According to ML-DFT-r2SCAN, SrAl<sub>2</sub>S<sub>4</sub> (I422) has a predicted band-gap energy of 4.3 eV.